Rough figures, taken from calculations and perturbed at random

monoclinic HfO₂ (space group P2₁/c, monoclinic), lutetium–silicon complex (Lu_Hf–Si_Hf); approximate HSE06 hybrid DFT; transition level above valence band (0/-1) 1.06 eV